Estimates for ideal, clean interfaces

| Crystal | Theory | Remark | Work of separation [J/m²] |
|---|---|---|---|
| P2$_{1}$3 FeSi(110) with a P4/mmm FeNi(100) overlayer | ML-estimated r²SCAN+rVV10 | this method failed a lab check: work of separation | 4.24 |
| I4/mmm In(101) with a P6/mmm YbSi$_{2}$(11-21) overlayer | ML-estimated r²SCAN+rVV10 | - | 1.16 |
| Ca(001) on LaScO3(001) (orthorhombic perovskite structure) | ML-estimated r²SCAN+rVV10 | this method failed a lab check: a work of adhesion's change between two substrates | 1.22 |
| P6$_{3}$/mmc MoS$_{2}$(0001) with an I-4 Zr$_{3}$Te(110) overlayer | ML-estimated r²SCAN+rVV10 | this method failed a lab check: work of separation | 2.21 |
| Li(110)/K-terminated KMgF$_{3}$(001) stack | ML-estimated r²SCAN+rVV10 | this method failed a lab check: a work of adhesion's change between two substrates | 0.48 |
| Cmce Ga(001) with an I4$_{1}$md TaP(103) overlayer | ML-estimated r²SCAN+rVV10 | - | 1.52 |
| I4$_{1}$md TaP(001) with a Fddd TiSi$_{2}$(001) overlayer | ML-estimated r²SCAN+rVV10 | - | 4.6 |
| Pm-3m TmTl(111) on I4/m Ti5Se4(110) | ML-estimated r²SCAN+rVV10 | - | 1.42 |
| P2/c GdTaO$_{4}$(001) with a Fm-3m Pt(110) overlayer | ML-estimated r²SCAN+rVV10 | this method failed a lab check: work of separation | 1.51 |
| Fm-3m CaS(100) with an I4/mcm Ta$_{2}$Ni(101) overlayer | ML-estimated r²SCAN+rVV10 | this method failed a lab check: work of separation | 1.54 |
| P6$_{3}$/mmc ZrNi$_{3}$(10-11) with a P6$_{3}$/mmc Zn(10-10) overlayer | ML-estimated r²SCAN+rVV10 | - | 3.7 |
| I-42d CdGeAs$_{2}$(100) with a P-3m1 Ti$_{2}$O(01-11) overlayer | ML-estimated r²SCAN+rVV10 | this method failed a lab check: work of separation | 2.34 |